Learned estimates of DFT results (not simulated directly)

Within ML-r2SCAN meta-GGA, SrCaHfHg3 (P3m1) is found to have an elastic anisotropy (universal index) of 0.71. Cu6ZnAl5 (Immm) was studied in ML-r2SCAN meta-GGA, where its fraction of daylight transmitted by a 10-nm-thick film equals 11.9 %.